Machine-learning estimates, not calculations

Compound, Space group, System, Theory, Remark, Result
hafnon (hafnium silicate), -, complex formed by hafnium-site rhenium and hafnium-site strontium, ML-predicted HSE06, shallow levels aren't counted, (2-/-) double acceptor level above the valence band 4.6 eV
3C-silicon carbide, F4̄3m, complex formed by silicon-site titanium and carbon-site zinc, estimated HSE06, shallow levels aren't counted, (2-/-) double acceptor level above the valence band 1.82 eV
cubic gallium antimonide, -, complex formed by gallium-site lutetium and a gallium-site vacancy, surrogate HSE06, shallow levels aren't counted, acceptor ionization energy (-/0) 0.05 eV
2H-molybdenum disulphide, -, complex formed by molybdenum-site barium and interstitial carbon, ML-HSE06, shallow levels aren't counted, acceptor ionization energy (-/0) 1.28 eV
cuprite copper(I) oxide, -, complex formed by oxygen-site arsenic and copper-site sodium, surrogate HSE06, shallow levels aren't counted, (0/+) donor level above the valence band 0.53 eV
HZO, Pc, "complex formed by hafnium-site indium and hafnium-site yttrium, alloy in an ordered configuration", ML-predicted HSE06, shallow levels aren't counted, (0/+) donor level above the valence band 0.52 eV
monoclinic zirconium dioxide, P2₁/c, complex formed by zirconium-site arsenic and zirconium-site tungsten, estimated HSE06, shallow levels aren't counted, (3-/-) transition level above the valence band 4.5 eV
β-silicon nitride, -, complex formed by silicon-site strontium and interstitial beryllium, estimated HSE06, shallow levels aren't counted, (+/2+) double donor level above the valence band 0.25 eV